Machine-learning estimates, not calculations

When the Sb-Si pair (SbHf–SiZr) in ordered Hf₀.₅Zr₀.₅O₂ (#7) (modeled as an ordered alloy) is calculated with surrogate HSE06 (remark: shallow levels aren't counted), the (+/-) transition level above the valence band is 3.88 eV.

We ran surrogate HSE06 on the Pd-Ti pair (PdSi–TiSi) in 4H-carborundum (remark: shallow levels aren't counted) and found that its (+/0) donor level above the valence band is 0.22 eV.

We ran estimated HSE06 on the Ge-Zn pair (GeGa–ZnGa) in hexagonal gallium mononitride and found that its binding energy of the complex (Ge(Ga)• + Zn(Ga)′ ⇌ (Ge(Ga)-Zn(Ga))×, isolated defects minus complex) is 0.52 eV.

When diffusion of interstitial Ru in zinc monoselenide (#216) (zinc-blende, +1 charge state) is calculated with ML-estimated HSE06, the migration barrier is 0.71 eV.

When the Si-Cu pair (Si(Sc)–Cuᵢ) in bixbyite scandium sesquioxide is calculated with surrogate HSE06 (remark: shallow levels aren't counted), the (2+/0) transition level above the valence band is 4.34 eV.

When the In-Na pair (In(Ga)–Naᵢ) in beta-gallium sesquioxide (#12) is calculated with surrogate HSE06, the binding energy of the complex (In(Ga)× + Naᵢ• ⇌ (In(Ga)-Naᵢ)•, isolated defects minus complex) is 0.05 eV.

When diffusion of interstitial Pd in lanthanum sesquioxide (#164) (hexagonal, +1 charge state) is calculated with ML-predicted r²SCAN, the migration barrier is 0.73 eV.

We ran ML-estimated r²SCAN on Pd migration by the interstitial mechanism in Al2O3 (R-3c) (corundum, charge +4) and found that its migration barrier is 4.3 eV.

We ran estimated HSE06 on the Be-S pair (BeHf–SO) in hafnium(IV) silicate (#141) (remark: shallow levels aren't counted) and found that its (0/2-) transition level above the valence band is 2.81 eV.

When O-vacancy-assisted migration of O-site Se in zirconium(IV) oxide (#14) (monoclinic, neutral) is calculated with surrogate r²SCAN, the migration barrier is 2.84 eV.

When the Sr-vacancy pair (SrZn–VS) in zinc-blende ZnS is calculated with ML-predicted HSE06 (remark: shallow levels aren't counted), the (0/-) acceptor level above the valence band is 3.01 eV.

We ran ML-HSE06 on Hf on Al's site next to Sb on Al's site in wurtzite AlN (P63mc) (remark: shallow levels aren't counted) and found that its (+/0) donor level below the conduction band is 1.21 eV.

We ran ML-estimated HSE06 on the N-Mn pair (N(Te)–Mnᵢ) in cubic zinc telluride (remark: shallow levels aren't counted) and found that its (+/0) donor level above the valence band is 0.64 eV.

We ran estimated HSE06 on the B-Ga pair (BN–GaB) in h-boron nitride (remark: shallow levels aren't counted) and found that its (+/0) donor level above the valence band is 1.61 eV.

When the Ta-W pair (TaHf–WHf) in monoclinic hafnium(IV) oxide (#14) is calculated with ML-predicted HSE06, the binding energy of the complex (Ta(Hf)′ + W(Hf)′ + e⁻ ⇌ (Ta(Hf)-W(Hf))′′′, isolated defects minus complex) is 0.18 eV.

When a vacancy of Si next to interstitial Be in alpha-quartz SiO2 (P3221) is calculated with ML-estimated HSE06, the binding energy of the complex (V(Si)′ + Beᵢ•• ⇌ (V(Si)-Beᵢ)•, isolated defects minus complex) is 4.95 eV.

We ran surrogate HSE06 on Ga on As's site next to Sr on Ga's site in zinc-blende GaAs (F-43m) (remark: shallow levels aren't counted) and found that its (+/0) donor level above the valence band is 0.27 eV.

When diffusion of interstitial Si in calcium difluoride (#225) (fluorite-type, +2 charge state) is calculated with ML-estimated r²SCAN, the migration barrier is 1.46 eV.

When H migration by the vacancy mechanism in Si (Fd-3m) (diamond-cubic, on Si's site, paired with a vacancy of Si, charge -1) is calculated with ML-predicted r²SCAN, the migration barrier is 1.84 eV.

When the Hf-Te pair (HfIn–TeAs) in CuAu-type In₀.₅Ga₀.₅As (modeled as an ordered alloy) is calculated with ML-estimated HSE06, the binding energy of the complex (neutral pair from neutral constituents, isolated defects minus complex) is -0.36 eV.

We ran surrogate HSE06 on N on O's site next to Sn on Y's site in cubic Y2O3 (Ia-3) (remark: shallow levels aren't counted) and found that its (4+/3+) transition level above the valence band is 0.97 eV.

We ran surrogate HSE06 on Pt on Ge's site next to interstitial Li in zinc-blende SiGe (F-43m) (an ordered alloy) and found that its binding energy of the complex (Pt(Ge)′ + Liᵢ• ⇌ (Pt(Ge)-Liᵢ)×, isolated defects minus complex) is 0.61 eV.

We ran ML-estimated HSE06 on the Zr-Cr pair (Zr(Ge)–Crᵢ) in hexagonal germanium(IV) oxide (remark: shallow levels aren't counted) and found that its (0/-) acceptor level above the valence band is 5.39 eV.

When the Be-F pair (Be(Si)–Fᵢ) in disilicon dinitride oxide (#36) is calculated with ML-estimated HSE06, the binding energy of the complex (neutral pair from neutral constituents, isolated defects minus complex) is 2.12 eV.